1. crystalline Tc3Pt on amorphous Al2O3 with 7 O/nm² between them: ML-DFT (r2SCAN) (remark: a learned potential made the glass; this method failed a lab check) effective workfunction Φ_eff 5.92 eV
2. KVO3 (R-3), (0001) surface: ML-r2SCAN+rVV10 E_surf 0.37 J/m²
3. Zr4Cu5Sn3Ge7 (P-6): ML-DFT (r2SCAN) plasma energy ħω_p 3.02 eV
4. MgSnO3 (I4/mcm): ML-r2SCAN, with HSE06's ε∞ low-frequency dielectric constant 29.4